Surrogate-model predictions

F-43m GaAs(100) on F-43m GaP(100) was studied in ML-estimated r²SCAN+rVV10, where its ideal work of separation equals 2.6 J/m².
Within ML-estimated r²SCAN+rVV10, hexagonal La (0001)/trigonal MgAl2C2 (0001) (remark: this method failed a lab check: work of separation) is found to have an ideal work of separation of 1.3 J/m².
P4/mmm FePd(001) on P63/mmc Pt2Si3(10-10) was studied in ML-estimated r²SCAN+rVV10, where its ideal work of separation equals 3.5 J/m².
monoclinic ZnV2O6 (001)/monoclinic HfO2 (10-1) was studied in ML-estimated r²SCAN+rVV10, where its ideal work of separation equals 1.8 J/m².
P63/mcm Zr5Si3(10-10) on P63/mmc Be(10-11) was studied in ML-estimated r²SCAN+rVV10, where its ideal work of separation equals 3.3 J/m².
Within ML-estimated r²SCAN+rVV10, orthorhombic Ir2Si (010)/tetragonal Y2BiO2 (001) is found to have an ideal work of separation of 3.3 J/m².
Within ML-estimated r²SCAN+rVV10, Pm-3m NdCd(110) on Pm-3m HoMg(110) is found to have an ideal work of separation of 2.2 J/m².
hexagonal MoTe2 (0001)/tetragonal InGaSb2 (100) [zincblende (110)] was studied in ML-estimated r²SCAN+rVV10, where its ideal work of separation equals 0.3 J/m².
tetragonal Ni3P (100)/trigonal Mg3Nb6O11 (01-12) was studied in ML-estimated r²SCAN+rVV10 (remark: this method failed a lab check: work of separation), where its ideal work of separation equals 2.1 J/m².
Within ML-estimated r²SCAN+rVV10, cubic TaN (100)/orthorhombic Ru2Si (001) is found to have an ideal work of separation of 3.5 J/m².
orthorhombic Zr3AlN (010)/α-Ti2Se (110) was studied in ML-estimated r²SCAN+rVV10, where its ideal work of separation equals 3.4 J/m².
orthorhombic FeAl3Si2 (110)/trigonal SrMg2Sb2 (0001) was studied in ML-estimated r²SCAN+rVV10 (remark: this method failed a lab check: work of separation), where its ideal work of separation equals 1.2 J/m².
Within ML-estimated r²SCAN+rVV10, Im-3m Na(100) on Pm-3m MgAg(110) is found to have an ideal work of separation of 0.9 J/m².
Within ML-estimated r²SCAN+rVV10, TiSi2 (010) (C49 type) with a Ru (0001) overlayer (remark: this method has passed no lab check, and failed one on pairs that react) is found to have an ideal work of separation of 4.8 J/m².
Within ML-estimated r²SCAN+rVV10, hexagonal Y5Ge3 (0001)/1T-PdTe2 (0001) is found to have an ideal work of separation of 2.6 J/m².
Within ML-estimated r²SCAN+rVV10, P63/mmc Hf(0001) on R3c LiNbO3(11-20) (remark: this method failed a lab check: work of separation) is found to have an ideal work of separation of 3.1 J/m².